* Ba2GeO4 [P-1], Sb on Ge's site: ML-r²SCAN with HSE06 band edges (remark: further charges may be stable) ε(+/0) − E_v 3.4 eV
* LaNi2GaCu [P4/nmm]: ML-DFT-r2SCAN plasma energy ħω_p 4.2 eV
* Ti3AlN(100) (Pm-3m)/Nb5Te4(110) (I4/m): ML-r²SCAN+rVV10 (remark: this method failed a lab check) W_sep 1.7 J/m2
* Zr2Ga on Si(001), with segregated Ca: ML-r²SCAN with HSE06 band edges (remark: this method failed a lab check) Φ_Bn 0.2 eV
* Sc2SbO2(PO4) [Pnma]: ML-r²SCAN+U enthalpy of formation -2.9 eV atom⁻¹
* aluminum arsenate [C2/m], at a temperature of 300 K: ML-DFT-r2SCAN lattice contribution to thermal conductivity in the isotopically pure limit 30 W/(m·K)
* Pr2FeMo3O12 [C2]: ML-r²SCAN, with HSE06's ε∞ static dielectric constant 19
* Ba2GeS4 [Pnma]: ML-r²SCAN+rVV10 isotopically pure average lattice thermal conductivity at 300 K (r2SCAN, BTE) 0.5 W/(m·K)
* Lu3TaO7 (110) [Cmcm]: ML-DFT-r2SCAN E_surf 1.2 J/m2
* Sn23.3Hf11.5O56.8N8.5 glass: ML-r²SCAN+rVV10 (remark: a learned potential made the glass) mass density 7.6 g/cc
* BiAg4O [C2/c], (22-1) surface: ML-r²SCAN+rVV10 workfunction 4.5 eV
* a-Ta0.6Pr0.4O2.1–4H-SiC interface: ML-r²SCAN with hybrid band edges (remark: a learned potential made the glass; this method failed a lab check; 4f levels left out) conduction-edge offset (barrier for electrons) 0.4 eV
* LaN2Si3 [I4/mmm]: ML-DFT-r2SCAN plasma energy ħω_p 3.8 eV
* ZrRu2O5 [C2/m]: ML-r²SCAN+U (remark: without LO-TO splitting) maximum zone-center phonon frequency (no LO-TO splitting) 714 cm⁻¹
* LiSiIrAl [F-43m]: ML-DFT-r2SCAN (remark: without LO-TO splitting) maximum zone-center phonon frequency (no LO-TO splitting) 437 cm⁻¹
* Zn(NH2)Cl [Pna2_1]: ML-DFT-r2SCAN bulk modulus K 22 GPa